Estimated by a model fitted to DFT

compound, functional, work of separation W_sep [J m-2]
Cmcm CrB(021) on Pm-3m ThRh3(111), surrogate r2SCAN+rVV10, 5.29
hexagonal Nd(0001)/hexagonal Zr(10-11) junction, surrogate r2SCAN+rVV10, 2.61
face-centered cubic Au(110)/monoclinic Nb2Se(001) junction, surrogate r2SCAN+rVV10, 1.43
hexagonal GaN(10-10)/zircon-type TaBO4(110) junction, surrogate r2SCAN+rVV10, 1.19